Surrogate-model predictions for known or invented materials (not first-principles results):

RbZnAsO₄ (Pna2₁) | ML-r2SCAN meta-GGA (remark: without LO-TO splitting) | highest phonon wavenumber at q = 0 (without LO–TO splitting) 911 cm^-1
ZnO(112̄0) (P6₃mc)/In₂O₃(100) (Ia3̄) | ML-r²SCAN+rVV10 with HSE06 band edges | valence-band offset (film minus the substrate) 0.49 eV